Estimates, from a fitted model

# ML-estimated band gap [electron-volts]; ML-estimated relative permittivity; ML-estimated melting temperature [K]; ML-estimated formation enthalpy [eV per atom]; ML-estimated shear modulus [gigapascals]
Er2HgO4: 3.4 14 1880 -2.96 47
Na0.08Ag0.92I: 2.4 9 709 -0.39 6.8
Al4Zn0.1In0.9Sb5: 1.5 13 1113 -0.23 28
CeAg2P2S7: 2.1 11 1100 -0.79 16
Ga0.2In0.8P: 1.6 12 1295 -0.38 37
Ag2CoSnSe4: 1.0 12 971 -0.30 15
InSnPSe: 0.65 17 1000 -0.39 20
Cs0.92Rb0.08InTe2 (C2/c): 2.0 9 962 -0.83 7.4